According to ML-r2SCAN with HSE06 band edges, RhGe on AlAs(110) (remark: this method failed a lab check) has an electron barrier of 0.94 eV.

At the ML-r2SCAN level, Ga1 Rh1 Ti1 Zn1 (I4̄m2, tetragonal) shows a bulk modulus of 160 GPa.

According to ML-r2SCAN, crystalline Bi₃TaN₄ on top of a-Al₂O₃ (remark: a learned potential made the glass) has a unrelaxed work of separation of 0.85 J/m².

At the ML-HSE06 level, the (001) surface of Tb4N2Te3 (C2/m) (from the bulk band edges) (remark: 4f levels left out) shows an ionization potential of 5.42 eV.

According to ML-r2SCAN, Hf1 I1 (P2₁3, cubic) has a resistivity at 300 K of 93 μΩ cm.

At the ML-r2SCAN level, Co/Ge(111) shows an interface energy of 1.51 J/m².

At the ML-r2SCAN level, the (101̄2) surface of C1 Hf3 P2 (P3̄m1, trigonal) shows a surface energy of 1.32 J/m².

At the ML-r2SCAN+rVV10 level, F2 O6 P2 Pt1 (C2/m, monoclinic) shows an estimated band gap of 2.19 eV.

At the ML-r2SCAN+rVV10 level, Rb3Np2PuTe6 (C2/m) shows a mean electron mass of 11.2 electron masses.

At the ML-HSE06 level, O12 Th5 Ti1 (Pca2₁, orthorhombic) shows an estimated band gap of 5.01 eV.

According to ML-r2SCAN with HSE06 band edges, antisite Al on the La sublattice (Al_La) in lanthanum aluminum oxide (P1̄, triclinic) (remark: further charges may be stable) has a transition level above valence band (0/-1) of 5.29 eV.

According to ML-r2SCAN, a single tin impurity atom in indium metal (I4/mmm, tetragonal) has a heat of solution from its element of 0.41 eV.

According to ML-r2SCAN, O5 Pb1 Si1 Zr1 (C2/c, monoclinic) has a bulk modulus of 122 GPa.

According to ML-r2SCAN+rVV10, Cl20 Na2 Pa1 Pb7 (P4₂/mcm, tetragonal) has a hole mass of 36 m_e.

At the ML-r2SCAN+rVV10 level, orthorhombic SiS₂(110)/rhombohedral RbLuS₂(0001), fit 3 (remark: this method failed a lab check) shows a work of separation of 0.17 J/m².

According to ML-r2SCAN, Cd1 Li3 Rh3 Ti1 W6 (P6₃mc, hexagonal) (remark: without LO-TO splitting) has a top optical phonon of 423 cm⁻¹.

At the ML-r2SCAN level, Ca10 In8 Mg2 Nb1 Pd8 (I4mm, tetragonal) shows an energy of formation of -0.61 eV per atom.

At the ML-r2SCAN+rVV10 with HSE06 band edges level, a cubic Fe(110)/cubic Bi₄Si₃O₁₂(110) stack (remark: this method failed a lab check) shows an electron barrier of 2.17 eV.

At the ML-r2SCAN+rVV10 with HSE06 band edges level, monolayer h-BN on IrO2(110) (remark: this method failed a lab check) shows an electron barrier of 3.95 eV.

At the ML-r2SCAN level, Lu1 Na1 O6 Ti2 (Pmc2₁, orthorhombic) shows an estimated band gap of 3.25 eV.

According to ML-r2SCAN with HSE06 band edges, Ni₂P/Ge(110) (remark: this method failed a lab check) has an electron barrier of 0.58 eV.

According to ML-r2SCAN, a neutral Lu-site vacancy (V_Lu) in Lu2 Mg1 Te4 (Fd3̄m, cubic) (Lu-rich limit) has a defect formation energy of 6.64 eV.

According to ML-r2SCAN+rVV10 with HSE06 band edges, a film of orthorhombic Ag₅SbS₄(010) on cubic Na₂Te(111) has a valence offset (film less substrate) of -0.56 eV.

At the ML-r2SCAN with HSE06 band edges level, a Mg dopant on an Al site (Mg_Al) in Al1 P1 Se1 Zn1 (R3m, rhombohedral) (in the growth regime where the defect forms most readily) (remark: further charges may be stable) shows a formation energy with Fermi level in mid gap of 0.80 eV.